Estimates, from a fitted model

# ML-estimated bulk modulus [gigapascals]; ML-estimated volume per atom [Å³/atom]; ML-estimated heat of formation [eV atom⁻¹]
Ce2Mg2Sn, 44.1 28.6 -0.48
Al12S, 75 17.38 -0.18
Ba2Dy2Al2TeS7, 47.1 26.0 -2.02
Sc0.44Zr0.56F3.4, 62 15.03 -4.11
V0.94Cr0.06, 170 13.64 -0.02
Mn7BaO12, 162 10.65 -2.18
Nb3AgRh8 (space group No. 72), 242 14.72 -0.39
TaMo2, 256 16.57 -0.10